Neural-network predictions for possibly hypothetical materials.

formula	space group	method	unscreened plasma energy of free electrons [eV]
BaCr2Ge2	I4/mmm	ML-r2SCAN	2.36